Surrogate-model predictions

## m-HfO2, B at a site normally held by Hf and the Cr interstitial on neighbouring sites
ML-HSE06 results
binding energy for E_F pinned at the conduction band's bottom: 1.19 eV